Formula & Method & Remark & Result \\
\hline
two-layer CrCuP$_{2}$S$_{6}$ & ML-r²SCAN+rVV10 & this method failed a lab check & ideal work of separation 0.268 J m⁻² \\
P-3m1 SnS2(0001) on P63/mmc Mg(0001) & ML-r²SCAN+rVV10 & this method failed a lab check & work of separation W$_{sep}$ 2.76 J m⁻² \\